Rough figures, taken from calculations and perturbed at random

beta-Ga2O3, complex of Al at the Ga position and C at the O position by approximate HSE => binding energy for (Al(Ga)-C(O))⁻ from Al(Ga)⁰ + C(O)⁻ (energy released on pairing) -0.53 eV
monoclinic HfO2 (space group P21/c), In on Hf's site next to Si on Hf's site by approximate HSE (remark: some electrons of In_Hf–Si_Hf(-2) may be the host's own) => binding energy for (In(Hf)-Si(Hf))²⁻ from In(Hf)⁻ + Si(Hf)⁻ (energy released on pairing) -0.06 eV
Si-I, complex of N at a substitutional site and the Ni interstitial by approximate HSE (remark: the host may rearrange around N_Si–Ni_i(0)) => binding energy for neutral pair from neutral constituents (energy released on pairing) 0.06 eV
theta-Al2O3 (space group C2/m, #12), complex of N at the O position and Si at the Al position by approximate HSE => binding energy for (N(O)-Si(Al))²⁺ from N(O)⁺ + Si(Al)⁺ (energy released on pairing) -0.62 eV
3C-CSi, complex of B at the Si position and a vacant Si site by approximate HSE (remark: B_Si–v_Si(0) can rearrange into a lower defect; B_Si–v_Si can rearrange into a lower defect; v_Si can rearrange into a lower defect) => binding energy for (B(Si)-Va(Si))⁰ from B(Si)⁰ + Va(Si)⁰ (energy released on pairing) 0.94 eV
wurtzite GaN, complex of Al at the Ga position and In at the Ga position by approximate HSE => binding energy for neutral pair from neutral constituents (energy released on pairing) 0.32 eV
α-quartz O2Si, complex of B at the Si position and F at the O position by approximate HSE (remark: B_Si–F_O(-2) has rearranged away from the named sites) => binding energy for n-type limit, EF = Ec (energy released on pairing) -1.11 eV
HfZrO4 (space group Pc), C on O's site next to Ta on Hf's site, an ordered alloy by approximate HSE => binding energy for neutral pair from neutral constituents (energy released on pairing) 2.74 eV
wurtzite AlN (space group P63mc, #186), complex of Ca at the Al position and Ca at the Al position by approximate HSE => binding energy for (Ca(Al)-Ca(Al))²⁻ from Ca(Al)⁻ + Ca(Al)⁻ (energy released on pairing) -0.86 eV
B1 MgO, complex of Ga at the Mg position and N at the O position by approximate HSE => binding energy for neutral pair from neutral constituents (energy released on pairing) 4.89 eV
monoclinic O2Zr, complex of Hf at the Zr position and Ti at the Zr position by approximate HSE => binding energy for (Hf(Zr)-Ti(Zr))⁺ from Hf(Zr)⁰ + Ti(Zr)⁺ (energy released on pairing) -0.03 eV
zinc-blende GaSb (space group F-43m), Zn on Ga's site next to a vacancy of Ga by approximate HSE (remark: the host may rearrange around Zn_Ga–v_Ga(0)) => binding energy for p-type limit, EF = Ev (energy released on pairing) 0.42 eV
zinc-blende BN, complex of C at the B position and O at the N position by approximate HSE (remark: C_B–O_N(-3) has rearranged away from the named sites; some electrons of C_B–O_N(-3) may be the host's own) => binding energy for (C(B)-O(N))³⁻ from C(B)⁻ + O(N)⁻ + e⁻ (energy released on pairing) 1.96 eV
zinc-blende Si0.5Ge0.5, complex of Sn at the Ge position and a vacant Si site, long-range-ordered alloy by approximate HSE (remark: Sn_Ge(0) can rearrange into a lower defect) => binding energy for (Sn(Ge)-Va(Si))⁻ from Sn(Ge)⁰ + Va(Si)⁻ (energy released on pairing) 0.72 eV
zinc-blende AsGa (space group F-43m, #216), complex of antisite Ga on the As sublattice and Se at the As position by approximate HSE => binding energy for n-type limit, EF = Ec (energy released on pairing) 0.65 eV